Estimated by a model fitted to DFT

We ran estimated r²SCAN+rVV10 on rock-salt LiH (100) on a cubic ZnGa2O4 (110) substrate and found that its work of separation is 0.98 J m-2.